Values estimated by a neural network for known or invented materials.

With ML-DFT-r2SCAN, we obtain for a (101̄2)-oriented surface of NiWO₄ (nickel(II) tungstate) (space group P3₁21, trigonal) a VBM depth below vacuum of 7.40 eV.

Calculations on Si-Al-Sc-Hf-O glass (cation ratio Si:Al:Sc:Hf = 39:34:16:11) with ML-DFT-r2SCAN (remark: a learned potential made the glass) yield a dielectric constant κ (static) of 8.4.

With ML-DFT-r2SCAN, we obtain for Ho6Zr2B (space group Fm-3m) a plasma energy ħω_p of 2.49 eV.

With ML-DFT-r2SCAN, we obtain for Co in Rh at 700 K a grain-boundary segregation free energy ΔG_seg of -0.18 eV.